Machine-learning estimates, not calculations

{"formula": "InBi(001) (P4/nmm)/NbAs2(001) (C2/m)", "xc": "ML-predicted r²SCAN+rVV10", "work of separation [J/m²]": 1.54}